Surrogate-model predictions

{"formula": "La₂SiO₅(1̄01) (X1 oxyorthosilicate structure)/Hf(0001) interface", "xc": "ML-estimated r2SCAN+rVV10", "remark": "this method failed a lab check: a work of adhesion's change between two substrates", "ideal work of separation [J m⁻²]": 1.58}